## Al-terminated AlB2(10−14)–Ta(110) interface
ML-r2SCAN+rVV10 results
remark: this method failed a lab check
work of separation: 3.99 J/m²

## WB(112)–Cu(111) interface
ML-r2SCAN+rVV10 results
remark: this method failed a lab check
work of separation: 3.53 J/m²

## LaAlO3(11−20)–Ce(001) interface
ML-r2SCAN+rVV10 results
remark: this method failed a lab check
work of separation: 1.71 J/m²

## KBr(110)–Fe(110) interface
ML-r2SCAN+rVV10 results
remark: this method failed a lab check
work of separation: 0.60 J/m²

## Sr-terminated SrZrO3(010)–Bi(0001) interface
ML-r2SCAN+rVV10 results
remark: this method failed a lab check
work of separation: 0.35 J/m²

## LiCl(001)–K(110) interface
ML-r2SCAN+rVV10 results
remark: this method failed a lab check
work of separation: 0.19 J/m²

## Ca-terminated CaZrO3(010)–Cd(0001) interface
ML-r2SCAN+rVV10 results
remark: this method failed a lab check
work of separation: 0.68 J/m²

## MgO(001)–Nb(110) interface
ML-r2SCAN+rVV10 results
remark: this method failed a lab check
work of separation: 0.89 J/m²

## Al-terminated V2AlC(0001)–Al(001) interface
ML-r2SCAN+rVV10 results
remark: this method failed a lab check
work of separation: 2.31 J/m²

## LiTaO3(10−10)–Al(001) interface
ML-r2SCAN+rVV10 results
remark: this method failed a lab check
work of separation: 1.02 J/m²

## SrO(110)–Au(001) interface
ML-r2SCAN+rVV10 results
remark: this method failed a lab check
work of separation: 1.29 J/m²

## Cu3Au(111) on Y2Si2O7(110) (thortveitite structure)
ML-r2SCAN+rVV10 results
remark: this method failed a lab check
work of separation: 0.85 J/m²

## Sb(0001) on TaC(001) (rock salt structure)
ML-r2SCAN+rVV10 results
remark: this method failed a lab check
work of separation: 0.72 J/m²

## MoSi2(001)–TiAl(101) interface
ML-r2SCAN+rVV10 results
remark: this method failed a lab check
work of separation: 3.67 J/m²

## MoSi2(001)–Cu(111) interface
ML-r2SCAN+rVV10 results
remark: this method failed a lab check
work of separation: 3.31 J/m²

## B-terminated ScB2(11−21)–AgMg(110) interface
ML-r2SCAN+rVV10 results
remark: this method failed a lab check
work of separation: 2.57 J/m²

## Ca-terminated CaTiO3(010)–Rh(001) interface
ML-r2SCAN+rVV10 results
remark: this method failed a lab check
work of separation: 1.36 J/m²

## Mo2B(101)–Tl(0001) interface
ML-r2SCAN+rVV10 results
remark: this method failed a lab check
work of separation: 2.12 J/m²

## Sr-terminated SrVO3(001)–W(110) interface
ML-r2SCAN+rVV10 results
remark: this method failed a lab check
work of separation: 1.38 J/m²

## Al-terminated Ta2AlC(0001)–Bi(0001) interface
ML-r2SCAN+rVV10 results
remark: this method failed a lab check
work of separation: 1.00 J/m²

## InTaO4(010)–Cu3Au(111) interface
ML-r2SCAN+rVV10 results
remark: this method failed a lab check
work of separation: 1.20 J/m²

## ZnGa2O4(001)–Al(111) interface
ML-r2SCAN+rVV10 results
remark: this method failed a lab check
work of separation: 1.43 J/m²

## ZrSi2(001)–Os(0001) interface
ML-r2SCAN+rVV10 results
remark: this method failed a lab check
work of separation: 4.34 J/m²

## NaCl(110)–Cr(110) interface
ML-r2SCAN+rVV10 results
remark: this method failed a lab check
work of separation: 0.74 J/m²

## SnO2(110)–W(110) interface
ML-r2SCAN+rVV10 results
remark: this method failed a lab check
work of separation: 2.58 J/m²

## BiOCl(001)–NiAl(110) interface
ML-r2SCAN+rVV10 results
remark: this method failed a lab check
work of separation: 0.31 J/m²

## β-silicon nitride-type Si3N4(0001)–Cu3Au(111) interface
ML-r2SCAN+rVV10 results
remark: this method failed a lab check
work of separation: 1.56 J/m²

## Pb(001) on MgTiO3(10−14) (ilmenite structure)
ML-r2SCAN+rVV10 results
remark: this method failed a lab check
work of separation: 0.40 J/m²

## Au(001) on Nb-ended NbB2(0001) (aluminium diboride structure)
ML-r2SCAN+rVV10 results
remark: this method failed a lab check
work of separation: 4.17 J/m²

## β-silicon nitride-type Si3N4(0001)–TiN(001) interface
ML-r2SCAN+rVV10 results
remark: this method failed a lab check
work of separation: 1.84 J/m²

## 4H-type SiC(11−20)–Sn(100) interface
ML-r2SCAN+rVV10 results
remark: this method failed a lab check
work of separation: 1.58 J/m²

## BaO-terminated BaSnO3(001)–TiAl(101) interface
ML-r2SCAN+rVV10 results
remark: this method failed a lab check
work of separation: 1.01 J/m²